Compound, Space group, System, Functional, Remark, Result
hexagonal BN(0001) on top of tetragonal CuBSe₂(110), -, -, ML-r²SCAN+rVV10, this method failed a lab check, separation work 0.26 J m⁻²
2L-Sb₂SSe₂, -, -, ML-r²SCAN+rVV10, this method failed a lab check, interfacial work of separation 0.300 J m⁻²
Al0.5625Ga0.4375Sb/Zn0.3125Mg0.6875S0.25Se0.75 on GaSb(110), -, -, ML-HSE06 + SOC, this method failed a lab check, valence band offset Ev(Al₀.₅₆₂₅Ga₀.₄₃₇₅Sb) − Ev(Zn₀.₃₁₂₅Mg₀.₆₈₇₅S₀.₂₅Se₀.₇₅) 1.95 eV
(111) La1 Mg2 Ni1 surface, "Cmcm, #63", -, ML-DFT (r2SCAN), -, surface formation energy 0.96 J m⁻²
cubic Cu₃TaS₄(100)/cubic CaO(100) stack, -, -, ML-r²SCAN+rVV10 with HSE06 band edges, -, valence band offset Ev(Cu₃TaS₄) − Ev(CaO) 0.40 eV
As12 Ba2 Ca4 Ge3 Sn3, "Cm, #8", -, ML-hybrid DFT (HSE06), -, ε_inf 10.8
Al2 H6 K1 Li1 O7, "P1̄, #2", -, ML-r²SCANh, -, E_f -1.95 eV atom⁻¹
La4Al2S9O36, Pm, "(11-1) surface, from the bulk band edges", ML-DFT (r2SCAN), -, IP 8.22 eV
C₁₂H₉ClN₂O₂Y, "P1̄, #2", -, ML-r²SCAN+rVV10, -, estimated band gap 2.65 eV
GaP0.5Sb0.5/Si0.4375Ge0.5625 on Si0.25Ge0.75(001), -, -, ML-HSE06 + SOC, this method failed a lab check, valence band offset Ev(GaP₀.₅Sb₀.₅) − Ev(Si₀.₄₃₇₅Ge₀.₅₆₂₅) 0.21 eV
film of W(110) on KMgF₃(110), -, -, ML-r²SCAN+rVV10 with HSE06 band edges, -, n-type barrier height 3.19 eV
(310) As1 Ba1 O6 V1 surface, "I4cm, #108", -, ML-DFT (r2SCAN), -, surface formation energy 0.56 J m⁻²
LiZn(CO₃)(OH), "Pmn2₁, #31", "Al_Zn center, in the growth regime where the defect forms most readily", ML-r²SCAN with HSE06 band edges, further charges may be stable, defect formation energy with EF halfway between the VBM and CBM 1.14 eV
film of Ir(111) on LaInO₃(010), -, -, ML-r²SCAN+rVV10 with HSE06 band edges, -, n-type barrier height 2.16 eV
Pm-3n W(110) on Pc Ag2ZnSiS4(010), -, -, ML-r²SCAN+rVV10 with HSE06 band edges, this method failed a lab check, n-type barrier height 1.25 eV
crystalline Tc3Zr on amorphous Al2O3 with 2 O/nm² between them, -, -, ML-DFT (r2SCAN), a learned potential made the glass, work per unit area to separate the interface without relaxation 2.88 J m⁻²
SrTa2Hf4O14, Pc, -, ML-DD-RSH-CAM with spin-orbit coupling, -, estimated band gap 6.37 eV
Ru₂B₃ on GaAs(110), -, -, ML-r²SCAN with HSE06 band edges, this method failed a lab check, n-type barrier height 0.46 eV
(112) As2 Gd1 Ni2 surface, "P4/nmm, #129", -, ML-RPBE, -, DFT (RPBE) adsorption energy for O* -0.35 eV
ordered Sr₁.₈Ca₁.₂Pt₅, "P6̄2m, #189", -, "ML-r²SCAN, from the Fermi surface", -, ⟨ħω_p⟩ 2.41 eV
InAl4BiSb4, R3m, (11-20) surface, ML-r²SCAN+rVV10, -, IP 4.87 eV
(113̄) C₃₆H₂₆N₈ surface, "P1̄, #2", -, ML-r²SCAN+rVV10, -, surface formation energy 0.13 J m⁻²
Ni(111) on KBr(110) (rock salt structure), -, -, ML-r²SCAN+rVV10, this method failed a lab check, ideal work of separation (W_sep) 0.56 J m⁻²
O6 Pb2 Si1 Zr1, "R3m, #160", -, ML-DD-RSH-CAM with spin-orbit coupling, -, estimated band gap 4.23 eV